ML estimates for materials that may not exist.

ML-r²SCAN+rVV10 gives BL NbSiS3 (remark: this method failed a lab check) a work of separation W_sep of 0.299 J/m2.
ML-r²SCAN+rVV10 gives the (10-1) surface of Sn3SI3Br (P21/m) (from the bulk band edges) an ionization potential (IP) of 5.71 eV.
ML-r2SCAN meta-GGA gives AgIr5 (P6/mmm) a modulus of rigidity (G) of 129 GPa.
ML-r²SCAN+rVV10 gives C14H10N2OS (Pc) an electron band mass of 5.5 m₀.
ML-r²SCAN+rVV10 predicts that the Ni(111)–ScPO4(100) interface (remark: this method failed a lab check) has a W_sep of 0.82 J/m2.
ML-r²SCAN+rVV10 gives amorphous silicon aluminum zirconium oxynitride (Si0.54Al0.23Zr0.23O1.191N0.463) (remark: a learned potential made the glass) an E of 129 GPa.
ML-r2SCAN meta-GGA predicts that Ba3Lu2Ta6O8(211) (I4/mmm) has a surface formation energy of 1.20 J/m2.
ML-r2SCAN meta-GGA gives Mn in contact with a-Al2O3, interfacial oxygen 7 nm⁻² (remark: a learned potential made the glass; this method failed a lab check) an EWF of 5.24 eV.